Output of a DFT surrogate for known or invented materials.

cubic CdSe(110) on top of InNbO4(010) | ML-r2SCAN+rVV10 (remark: this method failed a lab check) | separation work: 0.6 J/m²
Mo4Sb4C3 (R-3m), (0001)-oriented surface | ML-r2SCAN meta-GGA | vacuum work function: 4.4 eV
Ag2Ni(CO3)2 (R-3) | ML-r2SCAN meta-GGA | ε_∞: 3.8
dysprosium platinum copper silicide DyPtCuSi2 (I-4m2) | ML-r2SCAN meta-GGA | shear modulus: 70 GPa
copper zirconium sulfide Cu4ZrS4 (I-42m) | ML-HSE06 hybrid DFT | ε_∞: 6.8
mercury zinc sulfide HgZn4S5 (I-4), (1 2 1)-oriented surface | ML-r2SCAN+rVV10 | γ_surf: 0.6 J/m²
carborundum (SiC) (P3m1), B_{Si} defect | ML-HSE06 hybrid DFT (remark: further charges may be stable) | (+1/0) thermodynamic transition level above the valence band edge: 0.1 eV
MgTlAs (P21/m), interstitial Be, in the growth that favours it most | ML-r2SCAN with HSE06 band edges (remark: further charges may be stable) | formation energy (E_F = E_g/2): 1.8 eV